Surrogate-model predictions

With ML-predicted r2SCAN, we obtain for N(i), q = +3 in 3C-SiC a migration barrier of 2.47 eV.

With estimated HSE06, we obtain for the C interstitial paired with the Y_B substitutional defect at nearest-neighbour distance in zinc-blende BAs a neutral-state association energy of 0.46 eV.

Calculations on Sr on the Ga site next to substitutional Ti on the Ga sublattice in β-Ga2O3 with surrogate HSE06 (remark: shallow levels aren't counted) yield a +1/0 level relative to the VBM of 0.6 eV.

Calculations on the N interstitial in the +1 charge state in HfSiO4 (zircon-type) with ML-predicted r2SCAN yield a migration enthalpy of 1.96 eV.